# Learned estimates of DFT results for known or invented materials

## BaAlZnCuS4 (Cmcm)
ML-r²SCAN+rVV10 results
hole mass: 1.31 m_e

## YSeS (P21/c)
ML-DFT-r2SCAN results
hole mass: 0.275 m_e

## InGaUCl6 (P-31c)
ML-r²SCAN+U+rVV10 results
hole mass: 2.15 m_e

## Hf3Si2Ni3Te12S (P3)
ML-r²SCAN+rVV10 results
hole mass: 1.09 m_e

## V(WO4)2 (C2/m)
ML-r²SCAN+U+rVV10 results
hole mass: 5.1 m_e

## C14H10CuN6O4 (Cc)
ML-r²SCAN+rVV10 results
hole mass: 17.8 m_e

## Na4SiTe5 (I4)
ML-DFT-r2SCAN results
hole mass: 0.92 m_e

## Y4GeO8 (Pnma)
ML-DFT-r2SCAN results
hole mass: 2.18 m_e